Crystal  Functional  Remark  Result
Hf0.6Lu0.4O1.8 gate dielectric on GaN  ML-r2SCAN with hybrid band edges  a learned potential made the glass; this method failed a lab check  conduction-edge offset (Hf0.6Lu0.4O1.8 relative to GaN) 1.77 eV
AlSmO3 gate dielectric on 1L MoTe2  ML-r2SCAN with hybrid band edges  a learned potential made the glass; this method failed a lab check; 4f levels left out  conduction-edge offset (AlSmO3 relative to MoTe2) 2.45 eV
amorphous Sr0.9Hf0.1O1.1 on GaN  ML-r2SCAN with hybrid band edges  a learned potential made the glass; this method failed a lab check  conduction-edge offset (Sr0.9Hf0.1O1.1 relative to GaN) 1.20 eV
Si0.9Mg0.1O1.9 gate dielectric on Si  ML-r2SCAN with hybrid band edges  a learned potential made the glass; this method failed a lab check  conduction-edge offset (Si0.9Mg0.1O1.9 relative to Si) 2.89 eV
Be0.7Si0.3O1.3 gate dielectric on 4H-SiC  ML-r2SCAN with hybrid band edges  a learned potential made the glass; this method failed a lab check  conduction-edge offset (Be0.7Si0.3O1.3 relative to 4H-SiC) 2.29 eV
CaTiO3 gate dielectric on AlGaAs2  ML-r2SCAN with hybrid band edges  a learned potential made the glass; this method failed a lab check  conduction-edge offset (CaTiO3 relative to AlGaAs2) 0.75 eV
amorphous Tm0.6Y0.4O1.5 on GaN  ML-r2SCAN with hybrid band edges  a learned potential made the glass; this method failed a lab check; 4f levels left out  conduction-edge offset (Tm0.6Y0.4O1.5 relative to GaN) 1.36 eV
amorphous Ta0.6Ge0.4O1.67N0.42 on monolayer WSe2  ML-r2SCAN with hybrid band edges  a learned potential made the glass; this method failed a lab check  conduction-edge offset (Ta0.6Ge0.4O1.67N0.42 relative to WSe2) 0.21 eV
amorphous TiO2 on InP  ML-r2SCAN with hybrid band edges  a learned potential made the glass; this method failed a lab check  conduction-edge offset (TiO2 relative to InP) 1.18 eV
Al2Ge2O7 gate dielectric on InP  ML-r2SCAN with hybrid band edges  a learned potential made the glass; this method failed a lab check  conduction-edge offset (Al2Ge2O7 relative to InP) 2.00 eV
amorphous Al0.6Ge0.4O1.7 on GaN  ML-r2SCAN with hybrid band edges  a learned potential made the glass; this method failed a lab check  conduction-edge offset (Al0.6Ge0.4O1.7 relative to GaN) 1.88 eV
P2O5 gate dielectric on AlGaAs2  ML-r2SCAN with hybrid band edges  a learned potential made the glass; this method failed a lab check  conduction-edge offset (P2O5 relative to AlGaAs2) 3.02 eV